Estimates for ideal, clean interfaces

ML-estimated r²SCAN+rVV10 gives R-3m PtCoO₂(01-12) on a R-3m SrCN₂(01-12) substrate (remark: this method failed a lab check: work of separation) a work of separation of 0.8 J m⁻².
ML-estimated r²SCAN+rVV10 gives P-6m2 MoP(0001) on a P-3m1 TiTe₂(0001) substrate a work of separation of 2.3 J m⁻².
ML-estimated r²SCAN+rVV10 gives Fm-3m Rb₂S(111) on a R-3c InBO₃(10-11) substrate a work of separation of 1.2 J m⁻².
ML-estimated r²SCAN+rVV10 gives La(001) on Pd2Si(11−21) (Fe2P structure) (remark: this method has passed no lab check, and failed one on pairs that react) a work of separation of 2.8 J m⁻².
ML-estimated r²SCAN+rVV10 predicts that Pm-3m TbZn(110) on a Cmcm ScGe₂(010) substrate has a work of separation of 2.4 J m⁻².
ML-estimated r²SCAN+rVV10 predicts that I4/mmm Ba₂ZrO₄(001) on a F-43m TiCoSb(110) substrate has a work of separation of 0.8 J m⁻².
ML-estimated r²SCAN+rVV10 predicts that Pnma Co₂Si(001) on a R-3c Cr₂O₃(01-12) substrate (remark: this method failed a lab check: work of separation) has a work of separation of 2 J m⁻².
ML-estimated r²SCAN+rVV10 gives P-3m1 CaI₂(0001) on a R-3m RbSmSe₂(0001) substrate a work of separation of 0.2 J m⁻².
ML-estimated r²SCAN+rVV10 gives Immm V₃B₄(001) on an I-42d AgGaTe₂(110) substrate (remark: this method failed a lab check: work of separation) a work of separation of 2.4 J m⁻².
ML-estimated r²SCAN+rVV10 gives Pnnm RuP₂(010) on a P2/c InNbO₄(010) substrate a work of separation of 1.3 J m⁻².
ML-estimated r²SCAN+rVV10 gives I-4 Cu₂ZnSnS₄(001) on a Pa-3 RuS₂(100) substrate a work of separation of 1.2 J m⁻².
ML-estimated r²SCAN+rVV10 gives the Co-terminated CoSi(111)–Tl(0001) interface (remark: this method has passed no lab check, and failed one on pairs that react) a work of separation of 1.5 J m⁻².
ML-estimated r²SCAN+rVV10 gives Pm-3m Cu3Au(110) on P63/mmc Pt2B(0001) a work of separation of 3.6 J m⁻².
ML-estimated r²SCAN+rVV10 predicts that Fd-3m MgCu₂(111) on a P-6m2 WC(11-20) substrate has a work of separation of 3.4 J m⁻².
ML-estimated r²SCAN+rVV10 gives the β-gallia-type Ga₂O₃(010)–Ag(001) interface (remark: this method failed a lab check: a work of adhesion's change between two substrates) a work of separation of 1.3 J m⁻².
ML-estimated r²SCAN+rVV10 predicts that Cmcm CrB(010) on Fm-3m LaH2(111) has a work of separation of 2.2 J m⁻².